{"compound": "Cu4SiO8", "space_group": "I41/a", "method": "ML-r2SCAN", "Debye temperature of the mean phonon frequency [K]": 814}
{"compound": "Mo2Si2O7", "space_group": "P21/c", "method": "ML-r2SCAN+U", "Debye temperature of the mean phonon frequency [K]": 914}
{"compound": "W9As", "space_group": "P4/nmm", "method": "ML-r2SCAN", "Debye temperature of the mean phonon frequency [K]": 298}
{"compound": "B2S3", "space_group": "C2", "method": "ML-r2SCAN+rVV10", "Debye temperature of the mean phonon frequency [K]": 829}